In place of calculations or measurements, all entries below give a machine-learned model's estimate of what the named method would yield. Some random noise has been added.

At the ML-hybrid DFT (HSE06) level, the association energy (positive means attraction) for neutral defects for a Br atom occupying an As lattice site adjacent to a Li atom occupying a Ga lattice site in zinc-blende gallium arsenide is 2.3 eV.
The ML-hybrid DFT (HSE06) number for the E<sub>b</sub> (neutral defects, positive if bound) of the nitrogen-ruthenium pair (N<sub>i</sub>–Ru<sub>Zn</sub>) in zinc(II) oxide is 3.3 eV.
Note that the ML-hybrid DFT (HSE06) E_bind (neutral pair from neutral constituents, energy cost of separating the pair) for the (Te(Se) + Ta(i)) complex in 2H-tungsten diselenide (No. 194) is about -0.1 eV.
The entry for the Li-C pair (Liᵢ–C_{N}) in aluminum nitride (AlN) records the ML-hybrid DFT (HSE06) pairing energy (neutral defects, positive = bound) as 4.35 eV.
With ML-hybrid DFT (HSE06), the binding energy (positive if they attract) (between neutral defects) for Sb on As's site next to interstitial H in zinc-blende GaAs (F-43m) is 0.6 eV.
The predicted defect binding energy (pair and separate parts all uncharged, positive means bound) for an empty Se lattice site adjacent to a single Zr adatom in monolayer MoSe2, using ML-hybrid DFT (HSE06), is 3.16 eV.
The ML-hybrid DFT (HSE06) data give the pairing energy (isolated neutral defects minus neutral pair, positive if bound) for monolayer MoS2 with an added Nb atom on top of the layer sitting right next to the Br-on-S substitution as about 2.7 eV.
